According to ML-DFT-r2SCAN, I2 Li5 N1 [R3̄m] has an elastic constant (C11) of 61 GPa.